{"compound": "amorphous Co77Al23 oxide", "method": "ML-r²SCAN+rVV10", "remark": "a learned potential made the glass", "ρ [g/cm^3]": 5.00}
{"compound": "In0.1875Ga0.8125As0.0625Sb0.9375/AlAs on InP(001)", "method": "ML-HSE06 + SOC", "remark": "this method failed a lab check", "valence band offset (In0.1875Ga0.8125As0.0625Sb0.9375 relative to AlAs) [eV]": 1.33}
{"compound": "SrBa4Te5", "space_group": "R3m, rhombohedral", "method": "ML-r²SCAN+rVV10", "remark": "without LO-TO splitting", "highest phonon wavenumber at q = 0 (without LO–TO splitting) [cm-1]": 136}
{"compound": "Li10Lu6Ag4Bi2Te19", "space_group": "P1, triclinic", "method": "ML-r2SCAN", "E_form [eV atom⁻¹]": -1.07}
{"compound": "amorphous MgO-HfO2-ZrO2 (36 mol% HfO2 and 12 mol% ZrO2, balance MgO)", "method": "ML-r²SCAN+rVV10", "remark": "a learned potential made the glass", "per-atom formation energy [eV atom⁻¹]": -3.37}
{"compound": "Be(0001) on ZrC(001) (rock salt structure)", "method": "ML-r²SCAN+rVV10", "remark": "this method failed a lab check", "work of separation [J/m^2]": 2.29}
{"compound": "La7MgAl6SiPd3", "space_group": "P63mc", "method": "ML-PBEsol + SOC", "ρ(300 K) [μΩ cm]": 182}
{"compound": "Sm3TaO7", "space_group": "C2221, orthorhombic", "method": "ML-HSE06 with spin-orbit coupling where it matters, over all directions", "electron effective mass [mₑ]": 1.36}
{"compound": "arsenic trisulfide (As2S3)", "space_group": "P21/m, monoclinic", "system": "pair of As_S and S_As antisite defects, charge: 0", "method": "ML-r²SCAN+rVV10", "ΔE for site exchange of a nearby atom pair [eV]": 1.62}
{"compound": "In in hcp Co at 900 K", "method": "ML-r2SCAN", "segregation free energy at grain boundaries (ΔF_seg) [eV]": -0.58}
{"compound": "Rh3Si2", "space_group": "R-3m, rhombohedral", "system": "(10-14)-oriented surface", "method": "ML-r2SCAN", "γ_surf [J/m^2]": 1.84}
{"compound": "Sb2SO5", "space_group": "C2/c, monoclinic", "system": "(20-1)-oriented surface, from the bulk band edges", "method": "ML-r²SCAN+U", "IP [eV]": 6.35}